{"formula": "ML GaTe/NiSi2(110) interface", "xc": "ML-r2SCAN+rVV10 with HSE06 band edges", "remark": "this method failed a lab check", "barrier height ΦBn [eV]": 0.86}
{"formula": "monolayer MoSSe (Se side down) on Ru(0001)", "xc": "ML-r2SCAN+rVV10 with HSE06 band edges", "remark": "this method failed a lab check", "barrier height ΦBn [eV]": 0.93}
{"formula": "monolayer WSe2 on WSi2(110)", "xc": "ML-r2SCAN+rVV10 with HSE06 band edges", "remark": "this method failed a lab check", "barrier height ΦBn [eV]": 0.63}
{"formula": "ML antimonene/Nb(110) interface", "xc": "ML-r2SCAN+rVV10 with HSE06 band edges", "remark": "this method failed a lab check", "barrier height ΦBn [eV]": 0.76}
{"formula": "monolayer MoTe2 on TaSe2", "xc": "ML-r2SCAN+rVV10 with HSE06 band edges", "remark": "this method failed a lab check", "barrier height ΦBn [eV]": 1.37}
{"formula": "ML PtS2/Co(10-10) interface", "xc": "ML-r2SCAN+rVV10 with HSE06 band edges", "remark": "this method failed a lab check", "barrier height ΦBn [eV]": 1.31}
{"formula": "monolayer HfS2 on Ru(0001)", "xc": "ML-r2SCAN+rVV10 with HSE06 band edges", "remark": "this method failed a lab check", "barrier height ΦBn [eV]": 0.41}
{"formula": "ML GaTe/Y(0001) interface", "xc": "ML-r2SCAN+rVV10 with HSE06 band edges", "remark": "this method failed a lab check", "barrier height ΦBn [eV]": 1.00}